Estimated by a model fitted to DFT

compound	functional	remark	work of interfacial separation [J/m^2]
film of P6/mmm YCo5(0001) on Fm-3m Rh(111)	ML-r2SCAN+rVV10	-	4.42
film of Fm-3m GdSb(100) on P4/nmm InBi(001)	ML-r2SCAN+rVV10	-	0.62
film of Pm-3m Ti3InN(111) on Im-3m Cs(110)	ML-r2SCAN+rVV10	-	0.9
film of Im-3m Cr(100) on Im-3m Cs(111)	ML-r2SCAN+rVV10	-	0.49
I4/mcm BaTe2(101) on I4/mmm Li2CN2(100)	ML-r2SCAN+rVV10	-	0.44
film of Fd-3m LaNi2(100) on F-43m AlAs(110)	ML-r2SCAN+rVV10	this method failed a lab check: work of separation	1.95
film of Fm-3m Li2Se(110) on Aea2 Si2CN4(100)	ML-r2SCAN+rVV10	-	0.81
Pm-3n Mo3Ge(100) on Pnma Co2Si(100)	ML-r2SCAN+rVV10	-	5.36
film of Pm-3m LaZn(100) on I4/mcm BaTe2(101)	ML-r2SCAN+rVV10	this method failed a lab check: work of separation	2.45
film of Pm-3m ScPd3(111) on P3121 GaAsO4(0001)	ML-r2SCAN+rVV10	this method failed a lab check: work of separation	1.98
film of P42/mnm CrO2(101) on Pm-3m HfRu(110)	ML-r2SCAN+rVV10	-	3.89
film of P-6m2 WN(0001) on Pnnm CrB4(001)	ML-r2SCAN+rVV10	-	6.68
film of P63/mmc Ti2AlC(0001) on I-42d MgSiAs2(100)	ML-r2SCAN+rVV10	this method failed a lab check: work of separation	3.47
film of I-42d CdSiAs2(110) on I-42m Cu2ZnGeSe4(101)	ML-r2SCAN+rVV10	-	0.74
film of Fm-3m Au(111) on Pnma GdGaO3(110)	ML-r2SCAN+rVV10	this method failed a lab check: work of separation	0.81
F-43m AlSb(110) on Pa-3 ZnSe2(100)	ML-r2SCAN+rVV10	-	0.59
film of Fd-3m LiZn(111) on Fm-3m Yb(111)	ML-r2SCAN+rVV10	-	1.29
Pm-3m YPt3(100) on Pnma Ru4Si3(001)	ML-r2SCAN+rVV10	-	3.95
film of F-43m SiC(110) on F-43m CdS(110)	ML-r2SCAN+rVV10	-	1.6
film of Pm-3n Nb3Pt(100) on P63/mcm Ti5Si3(10-10)	ML-r2SCAN+rVV10	-	4.48
Pnma Ca2SiO4(100) on C2/m BiSe2(100)	ML-r2SCAN+rVV10	-	0.73
P42/mnm Ti2N(111) on Pmmm KAuO2(011)	ML-r2SCAN+rVV10	this method failed a lab check: work of separation	5.18
Pmmn Cu3Al(100) on I4/mmm Ca4As2O(101)	ML-r2SCAN+rVV10	this method failed a lab check: work of separation	1.34
C2/m Ni3Sn4(100) on Pm-3m NiAl(111)	ML-r2SCAN+rVV10	-	3.36
film of Im-3m Mo(100) on Cmcm YGe(001)	ML-r2SCAN+rVV10	-	3.25
P21/c Co2Al9(001) on I4/mmm Ba2ZrO4(001)	ML-r2SCAN+rVV10	this method failed a lab check: work of separation	1.48
Pnma Sb2S3(101) on I4/m Ga2Te5(101)	ML-r2SCAN+rVV10	-	0.28
film of I4/mmm WSi2(001) on P63/mmc V2AlC(0001)	ML-r2SCAN+rVV10	-	4.86
film of Pbcn FeAl3Si2(110) on Fd-3m ScNi2(111)	ML-r2SCAN+rVV10	-	4.2
film of I4/mmm In(110) on I41md NbAs(103)	ML-r2SCAN+rVV10	-	1.37
film of P42/mnm TiO2(110) on Cmce P(010)	ML-r2SCAN+rVV10	-	0.28
film of P21/c Bi2O3(10-1) on Pm-3m Rb3AuO(110)	ML-r2SCAN+rVV10	-	0.81